About these data: all values are estimated by a machine-learned model of the named method and are neither calculated nor measured. Some random noise has been added.

Method: ML-HSE06; property: pairing energy for neutral defects (> 0 is attractive); structure: interstitial B next to interstitial F in diamond-cubic Ge (Fd-3m); value: 1.86 eV.
The E_b for neutral defects (positive if bound) obtained with ML-HSE06 for a Br–Mn defect pair (Br_Si–Mn_Ge) in zinc blende Si0.5Ge0.5 (F-43m, #216, atomically ordered alloy) is 2.6 eV.
The ML-HSE06 prediction for the complex binding energy (energy cost of separating the pair) for neutral defects of the Nb-O pair (Nb(i)–O(i)) in silicon-I is 0.6 eV.
Method: ML-HSE06; property: E_bind (> 0 is attractive) for neutral pair from neutral constituents; structure: a pair made of an Al interstitial defect and Bi incorporated on the Si sublattice (Al(i)–Bi(Si)) in zinc-blende SiGe (F-43m, no. 216, atomically ordered alloy); value: about 0.1 eV.
[ML-HSE06] The neutral-interstitial binding energy for oxygen at an interstitial site held at the vacancy-dopant cluster Be2V in diamond-cubic Ge is 2.91 eV.
As for a complex of interstitial Ti and a substitutional Ti impurity in diamond-cubic germanium (Fd-3m), the binding energy (positive if they attract) (between neutral defects) with ML-HSE06 comes out at 1.29 eV.
System: the vacancy–Ag complex (V(Si)–Ag(i)) in zinc blende Si0.5Ge0.5 (ordered alloy phase); functional: ML-HSE06; binding energy (positive if they attract) (between neutral defects): 4.0 eV.
The ML-HSE06 E_bind for neutral defects (energy released on pairing) for a tellurium–magnesium defect pair (Te(Ge)–Mg(Ge)) in Ge is 2.4 eV.
Question: For the oxygen interstitial bound to a dopant-vacancy complex of composition N3V in diamond cubic silicon, what is the interstitial detachment energy (cost of moving the added interstitial far from the cluster, all species neutral) in ML-HSE06? Answer: about 1.1 eV.
